Crystal; Space group; Functional; Remark; Result
Al0.625Ga0.375As0.0625Sb0.9375/In0.3125Ga0.6875Sb, pseudomorphic on InP(001); -; ML-HSE06+SOC; this method failed a lab check; conduction-band edge of In0.3125Ga0.6875Sb above that of Al0.625Ga0.375As0.0625Sb0.9375 -0.25 eV
Sc8TlSn2Se8; P1, #1; ML-r²SCAN+rVV10; -; K0 61 GPa
GaSb/MgS0.4375Te0.5625, pseudomorphic on InP(110); -; ML-HSE06+SOC; this method failed a lab check; conduction-band edge of MgS0.4375Te0.5625 above that of GaSb 0.37 eV
NbMn3; Fm-3m, #225; ML-DFT (r2SCAN); -; plasma frequency 4.14 eV